Output of a DFT surrogate for known or invented materials (not calculations)

ML-r2SCAN meta-GGA gives Fe2Ni4Tm3Zr6 (I4/mmm) a mean interband ε2 from 800 to 2500 nm of 41.